Estimates for ideal, clean interfaces

According to ML-r2SCAN+rVV10, Sr (111)/Nb₂O₅ (111) (remark: this method failed a lab check: a work of adhesion's change between two substrates) has a work of separation of 1.86 J/m². At the ML-r2SCAN+rVV10 level, orthorhombic LaYO₃ (001) on an orthorhombic LaScO₃ (001) substrate shows a work of separation of 2.78 J/m². According to ML-r2SCAN+rVV10, Pnma Ru2Si(001) on I4/mcm Co2B(101) has a work of separation of 4.12 J/m². At the ML-r2SCAN+rVV10 level, orthorhombic Zr₃AlN (001) on a cubic MgO (100) substrate (remark: this method failed a lab check: work of separation) shows a work of separation of 0.82 J/m². At the ML-r2SCAN+rVV10 level, Cmcm HfGe2(010) on Fm-3m Ag(110) shows a work of separation of 2.02 J/m². At the ML-r2SCAN+rVV10 level, W (110)/MgTiO₃ (101̄4) (remark: this method failed a lab check: a work of adhesion's change between two substrates) shows a work of separation of 1.56 J/m². At the ML-r2SCAN+rVV10 level, cubic TbZn (110) on a cubic Ti₂C (110) substrate shows a work of separation of 3.31 J/m². At the ML-r2SCAN+rVV10 level, cubic LuPd (111) on an orthorhombic FeB (110) substrate shows a work of separation of 3.2 J/m².